Machine-learning estimates, not calculations

| crystal | space group | case | functional | remark | transition level above valence band (0/-1) [eV] |
|---|---|---|---|---|---|
| monoclinic HfO2 | P21/c | titanium substituting for hafnium next to manganese at an interstitial site (Ti_Hf–Mn_i) | estimated HSE | shallow levels aren't counted | 3.81 |